ZnSe(110) [F-43m]/MgBe2N2(0001) [P-3m1] by ML-r²SCAN+rVV10 (remark: this method failed a lab check) => work of separation per unit area 0.30 J m⁻²